Task: estimate the ML-r²SCAN result for the Fe impurity in Cu at T = 700 K.
Answer: free energy of grain boundary segregation -0.14 eV

Q: What does ML-r2SCAN+rVV10 give for bcc K (110) on orthorhombic SrSi6N8 (100) (remark: this method failed a lab check)?
A: The interfacial work of separation is 1.10 J m-2.

Task: estimate the ML-r²SCAN result for a (10-17)-oriented surface of rhombohedral Cr2C (dichromium carbide) (R-3m).
Answer: electron work function 4.19 eV

Task: estimate the ML-r²SCAN result for trigonal Pu3Ga (P-3m1).
Answer: predicted energy gap 0.00 eV

Task: estimate the ML-r²SCAN result for glassy zirconium-carbon-hydrogen (57 at.% Zr, 33 at.% C and 10 at.% H, 2.418 g/cm3) (remark: a learned potential made the glass).
Answer: εs 16.8

Task: estimate the ML-r2SCAN+rVV10 result for Cu (111) on a C-ended antiperovskite-type Ti3AlC (111) substrate (remark: this method failed a lab check).
Answer: interfacial work of separation 3.64 J m-2

Q: What does ML-r2SCAN+rVV10 with HSE06 band edges give for Al3Sc (111) on a thortveitite-type Sc2Si2O7 (110) substrate?
A: The n-type Schottky barrier height is 1.51 eV.

Q: What does ML-r2SCAN with HSE06's shift give for amorphous Hf67Zr20Ti13 oxide (remark: a learned potential made the glass; this method failed a lab check)?
A: The predicted Eg (Tauc) is 4.41 eV.

Q: What does ML-r²SCAN give for LaS on ZnO(10-10)?
A: The interface energy E_int is -1.65 J m-2.

Q: What does ML-PBEsol give for the (10-11) surface of HgMo6Se2S6 (R-3)?
A: The electron work function is 5.10 eV.

Q: What does ML-r2SCAN with hybrid band edges give for 1L MoS2 covered by amorphous Hf0.4Ti0.6O2 (remark: a learned potential made the glass; this method failed a lab check)?
A: The conduction-band offset ΔEc (Ti0.6Hf0.4O2 relative to MoS2) is 0.94 eV.

Q: What does ML-HSE06 with spin-orbit coupling give for Nd2SiAg2GeS8 (C2/c) (remark: 4f levels left out)?
A: The predicted energy gap is 2.64 eV.